Estimated by a model fitted to DFT

We ran surrogate r2SCAN on the Mo_N-V_N pair in TiN (rock-salt) and found that its diffusion barrier is 3.92 eV.

When tantalum migration by the vacancy mechanism in ZnSe (space group F-43m) (zinc-blende, on Zn's site, paired with a vacancy of Zn, charge +1) is calculated with ML-estimated HSE06, the migration barrier is 1.77 eV.